Properties predicted by machine learning (not simulated directly)

ML-r2SCAN+rVV10 with HSE06 band edges run on CsCuO(110) [Cmcm] covered by NbB(001) [Cmcm] (remark: this method failed a lab check) finished: electron injection barrier = 0.72 eV
ML-r²SCAN run on AlGaSb2(110)–Er5Ga3 interface finished: areal energy density of the interface = -0.44 J/m2
ML-r²SCAN run on NbRhSn [Pnma], (102) surface finished: E_vac − EF = 4.32 eV
ML-r²SCAN run on SrSc2Ge3O10 [P21/m] (remark: without LO-TO splitting) finished: ω_max(Γ) = 891 1/cm
ML-r2SCAN+rVV10 with HSE06 band edges run on Cu2O(110) [Pn-3m] covered by TaB(010) [Cmcm] (remark: this method failed a lab check) finished: electron injection barrier = 0.74 eV
ML-r²SCAN run on Dy5Ga3C [P63/mcm] finished: bare plasma frequency ωpl = 2.03 eV
ML-r²SCAN run on Nb16O31 [Imm2] finished: bulk modulus B = 201 GPa
ML-r²SCAN run on Ni6GaTe2 [I-4m2] finished: bulk modulus B = 120 GPa
an ML model of a dielectric-dependent hybrid + spin-orbit coupling run on PbTiO3–SrZr0.5Sn0.5O3 heterointerface, coherently strained to (001)-oriented NdScO3 (remark: this method failed a lab check) finished: CBM of the second layer relative to the first layer = 2.72 eV
ML-r²SCAN run on V2MnSi6 [Immm] finished: bare plasma frequency ωpl = 2.00 eV
ML-r2SCAN+rVV10 run on amorphous Se78Fe15Ga7 oxide (remark: a learned potential made the glass) finished: Young's modulus = 40.8 GPa
ML-HSE06 run on Ti24H42Br2N2S2Si2 [P-1] finished: predicted Eg = 0.00 eV